Machine-learning estimates, not calculations

Calculations on an O interstitial defect paired with Sr replacing Zn in ZnSe (zinc selenide) with ML-hybrid DFT (HSE06) yield a binding energy (positive means attraction) for Sr_Zn× + Oᵢ• → (Sr_Zn-Oᵢ)• of 0.3 eV.

With estimated hybrid DFT (HSE06), we obtain for interstitial Cr next to interstitial N in monoclinic HfO2 (P21/c) a binding energy (positive means attraction) for Crᵢ•• + Nᵢ• → (Crᵢ-Nᵢ)••• of 0.57 eV.

Calculations on Se replacing O paired with Na replacing Ce in ceria (CeO₂) (Fm-3m) with estimated hybrid DFT (HSE06) yield a binding energy (positive means attraction) for Na_Ce′′′ + Se_O× → (Na_Ce-Se_O)′′′ of 0.76 eV.

With surrogate hybrid DFT (HSE06), we obtain for a vacant Ti site paired with Li replacing Ti in anatase TiO₂ (I4₁/amd) a binding energy (positive means attraction) for Fermi level at the host's own trapped hole's level of 1.04 eV.

Calculations on Be migration by the interstitial mechanism in CdTe (F-43m) (zinc-blende, charge +2) with ML-hybrid DFT (HSE06) yield a migration barrier of 0.74 eV.

With ML-DFT (r2SCAN), we obtain for interstitial Pd diffusion in zircon-type ZrSiO₄ (q=+2) a migration barrier of 0.81 eV.

With surrogate DFT (r2SCAN), we obtain for Fe migration by the interstitial mechanism in SnO2 (P42/mnm) (rutile, charge +4) a migration barrier of 1.27 eV.

Calculations on a vacant Ga site paired with Ta replacing Ga in GaN (gallium nitride) with ML-predicted hybrid DFT (HSE06) yield a binding energy (positive means attraction) for neutral defects of 4.97 eV.

With surrogate hybrid DFT (HSE06), we obtain for N replacing O paired with As replacing O in ZnO (zinc oxide) (remark: shallow levels aren't counted) a (1+/0) charge transition level above the VBM of 1.3 eV.

Calculations on Re on Zr's site next to interstitial Cr in monoclinic ZrO2 (P21/c) with surrogate hybrid DFT (HSE06) yield a binding energy (positive means attraction) for Re_Zr•• + Crᵢ•• → (Re_Zr-Crᵢ)•••• of -0.42 eV.

Calculations on a Li interstitial defect paired with B replacing Al in θ-Al₂O₃ with estimated hybrid DFT (HSE06) yield a binding energy (positive means attraction) for B_Al× + Liᵢ• → (B_Al-Liᵢ)• of 0.43 eV.

With surrogate hybrid DFT (HSE06), we obtain for Si replacing Al paired with La replacing Al in AlAs (aluminum arsenide) a binding energy (positive means attraction) for E_F = E_v + E_g/2 of 0.14 eV.